Predictions of a model fitted to DFT for materials that may not exist (not calculations).

Task: estimate the ML-r²SCAN result for TiB2/β-Ga2O3(010).
Answer: interfacial energy 1.53 J/m²

Task: estimate the ML-RPBE result for the (110) surface of ScMg2Ag (Fm-3m).
Answer: adsorption energy of CO calculated with the RPBE functional -2.02 eV